Estimates from a network trained on simulations for materials that may not exist (not simulated directly).

Task: estimate the ML-r2SCAN+rVV10 and r2SCAN result for Na3Sc7Se6Te6 (P2_1, No. 4).
Answer: highest infrared-active longitudinal optical mode frequency 296 cm^-1

Q: What does ML-r2SCAN give for bismuth niobate (Cmcm, No. 63)?
A: The highest infrared-active longitudinal optical mode frequency is 879 cm^-1.

Task: estimate the ML-r2SCAN result for Au6TaVS8 (P-4m2).
Answer: highest infrared-active longitudinal optical mode frequency 420 cm^-1

Q: What does ML-r2SCAN give for Ag6Br7Cl7Ti2 (P1, No. 1)?
A: The highest infrared-active longitudinal optical mode frequency is 363 cm^-1.